Predictions of a model fitted to DFT for possibly hypothetical materials (not calculations)

According to ML-r2SCAN+rVV10, AgFr8As14O3F (space group #1) has a formation energy per atom of -0.85 eV atom⁻¹. According to ML-HSE, the (10-1) surface of Ag3In2AlO6 (space group #12) (from the bulk band edges) has an IP of 5.97 eV. According to ML-r2SCAN+rVV10 with HSE06 band edges, Re(0001) on SiO2(0001) (quartz structure) has a Schottky barrier to the conduction band of 2.68 eV. At the ML-r2SCAN with HSE06's shift level, amorphous Si61Al32Hf7 oxide (remark: a learned potential made the glass; this method failed a lab check) shows a predicted optical band gap (Tauc) of 6.40 eV.